Approximate values: calculated results with some random noise added.

Turning to diffusion of the Ga_Cu-Va_Cu complex in copper, the approximate r2SCAN barrier to long-range migration in three dimensions amounts to about 0.9 eV.
For diffusion of interstitial Zr in gallium(III) nitride (doubly positive), approximate r2SCAN gives the migration barrier in the (0 0 1) plane as 2.32 eV.
For diffusion of the Zn_Cd-Va_Cd complex in cadmium telluride (doubly negative), approximate HSE06 gives the barrier to long-range migration in three dimensions as 0.87 eV.
We report the approximate HSE06 migration barrier in the (0 0 1) plane for F migration by the interstitial mechanism in TiO2 (I41/amd, anatase, charge +1) (remark: At the highest saddle the closed shell isn't the lowest electronic state) as 2.9 eV.
Approximate HSE06 puts the migration barrier in the (0 0 1) plane for diffusion of interstitial Ag in tetragonal stannous oxide (singly positive) at 0.72 eV.
Here the migration barrier in the (0 1 0) plane for diffusion of the La_Hf-Va_Hf complex in polar orthorhombic hafnia (net charge -5) (remark: The r2SCAN search in 96 sites also met a path whose top is at only about 2.7 eV) is given by approximate HSE06 as 3.04 eV.
For F migration by the interstitial mechanism in BAs (F-43m, zinc-blende, charge +1) (remark: At the lowest form or the saddle a carrier is only weakly bound, and spreads over much of the supercell; The program warned of excitonic_instability at the lowest form or on the highest hop, so an electronic state may not be the lowest), we find the approximate r2SCAN barrier to long-range migration in three dimensions to be about 2.09 eV.
Within approximate HSE06, the migration barrier along [0 0 1] for diffusion of interstitial Al in β-gallium(III) oxide (triply positive) comes to about 1.0 eV.
In approximate r2SCAN, the barrier to long-range migration in three dimensions associated with As migration by the interstitial mechanism in TiO2 (I41/amd, anatase, charge +5) is about 1.71 eV.
For diffusion of interstitial Br in tetragonal STO (singly negative) (remark: r2SCAN's barrier changed by +0.34 eV from the smaller supercell to the larger, so it may not be converged in the cell's size), the barrier to long-range migration in three dimensions expected from approximate HSE06 is about 1.6 eV.
Note on F migration by the interstitial mechanism in BAs (F-43m, zinc-blende, charge -1): barrier to long-range migration in three dimensions with approximate r2SCAN is about 0.7 eV.
